amorphous Zr78Pt13Y9 oxide by ML-r2SCAN+rVV10 (remark: a learned potential made the glass) → formation energy -3.44 eV/atom
amorphous Nb34Sn48H18 at 2.484 g/cm³ by ML-r2SCAN+rVV10 (remark: a learned potential made the glass) → formation energy 0.11 eV/atom
non-crystalline Ta₀.₆₅Al₀.₃₅O₂.₁₅ by ML-r2SCAN+rVV10 (remark: a learned potential made the glass) → formation energy -3.07 eV/atom
non-crystalline Ta₀.₆₆Si₀.₃₄O₂.₃₃ by ML-r2SCAN+rVV10 (remark: a learned potential made the glass) → formation energy -3.00 eV/atom
non-crystalline potassium oxynitride (N/(N+O) = 0.5) by ML-r2SCAN+rVV10 (remark: a learned potential made the glass) → formation energy -0.75 eV/atom
amorphous Si54H46 at 1.882 g/cm³ by ML-r2SCAN+rVV10 (remark: a learned potential made the glass) → formation energy 0.18 eV/atom
non-crystalline La₀.₄₁Ta₀.₃₉Si₀.₂O₁.₉₉ by ML-r2SCAN+rVV10 (remark: a learned potential made the glass) → formation energy -3.36 eV/atom
a-Zr₀.₄₆Ge₀.₃₇Sn₀.₁₇ by ML-r2SCAN+rVV10 (remark: a learned potential made the glass) → formation energy -0.42 eV/atom
non-crystalline Al₀.₄₁Si₀.₃₄Ba₀.₂₅O₁.₅₄ by ML-r2SCAN+rVV10 (remark: a learned potential made the glass) → formation energy -3.20 eV/atom
a-Nb₀.₆₁Si₀.₁₈P₀.₁₁Ta₀.₁ by ML-DFT-r2SCAN (remark: a learned potential made the glass) → formation energy -0.40 eV/atom
non-crystalline Te₀.₃₈Ti₀.₃₆S₀.₂₆ by ML-r2SCAN+rVV10 (remark: a learned potential made the glass) → formation energy -0.79 eV/atom
non-crystalline Bi₀.₆Si₀.₄O₁.₇ by ML-r2SCAN+rVV10 (remark: a learned potential made the glass) → formation energy -2.06 eV/atom
non-crystalline silicon tantalum calcium oxynitride (Ta/(Si+Ta+Ca) = 0.29, Ca/(Si+Ta+Ca) = 0.11, N/(N+O) = 0.2) by ML-r2SCAN+rVV10 (remark: a learned potential made the glass) → formation energy -2.61 eV/atom
amorphous Ga47Ta33Nb20 oxide by ML-r2SCAN+rVV10 (remark: a learned potential made the glass) → formation energy -2.57 eV/atom
non-crystalline Zr₀.₄₄Zn₀.₄Hf₀.₁₆O₁.₆ by ML-r2SCAN+rVV10 (remark: a learned potential made the glass) → formation energy -3.03 eV/atom
a-Ni₀.₅₇Ti₀.₃₂B₀.₁₁ by ML-DFT-r2SCAN (remark: a learned potential made the glass) → formation energy -0.32 eV/atom
non-crystalline Zr₀.₄₉Hf₀.₄Sr₀.₁₁O₁.₈₉ by ML-r2SCAN+rVV10 (remark: a learned potential made the glass) → formation energy -3.67 eV/atom
non-crystalline Sn₀.₃₅In₀.₃₁Zn₀.₂₁W₀.₁₃O₁.₇₆ by ML-r2SCAN+rVV10 (remark: a learned potential made the glass) → formation energy -1.82 eV/atom
non-crystalline Se₀.₇₂W₀.₂₈ by ML-r2SCAN+rVV10 (remark: a learned potential made the glass) → formation energy -0.46 eV/atom
amorphous C56Co44 at 2.901 g/cm³ by ML-r2SCAN+rVV10 (remark: a learned potential made the glass) → formation energy 0.49 eV/atom
non-crystalline Si₀.₇₄Y₀.₂₃Zr₀.₀₃O₁.₈₉ by ML-r2SCAN+rVV10 (remark: a learned potential made the glass) → formation energy -3.18 eV/atom
a-Lu₀.₆₃Si₀.₂₁P₀.₁₆ by ML-DFT-r2SCAN (remark: a learned potential made the glass) → formation energy -0.81 eV/atom
non-crystalline N₀.₅₅Mo₀.₄₁Pt₀.₀₄ by ML-DFT-r2SCAN (remark: a learned potential made the glass) → formation energy -0.28 eV/atom
amorphous Si45As20Ge35 by ML-r2SCAN+rVV10 (remark: a learned potential made the glass) → formation energy 0.11 eV/atom
amorphous Te54Sr38Ge8 oxide by ML-r2SCAN+rVV10 (remark: a learned potential made the glass) → formation energy -1.91 eV/atom
non-crystalline Se₀.₅₂P₀.₂₇Ge₀.₂₁ by ML-r2SCAN+rVV10 (remark: a learned potential made the glass) → formation energy -0.09 eV/atom
amorphous In77Sb18Sn5 oxide by ML-r2SCAN+rVV10 (remark: a learned potential made the glass) → formation energy -1.76 eV/atom
non-crystalline Si₀.₆₃Ti₀.₂₁Al₀.₁₆O₁.₉₂ by ML-r2SCAN+rVV10 (remark: a learned potential made the glass) → formation energy -3.04 eV/atom
amorphous Sn16Lu13Te71 by ML-r2SCAN+rVV10 (remark: a learned potential made the glass) → formation energy -0.29 eV/atom
a-Zr₀.₃₉B₀.₃₄Nb₀.₂₇ by ML-DFT-r2SCAN (remark: a learned potential made the glass) → formation energy -0.25 eV/atom
non-crystalline Hf₀.₅₁Ge₀.₃₅Ga₀.₁₄O₁.₉₃ by ML-r2SCAN+rVV10 (remark: a learned potential made the glass) → formation energy -2.78 eV/atom
non-crystalline Ga₀.₃₄K₀.₂₈W₀.₂₃Sn₀.₁₅O₁.₆₄ by ML-r2SCAN+rVV10 (remark: a learned potential made the glass) → formation energy -2.09 eV/atom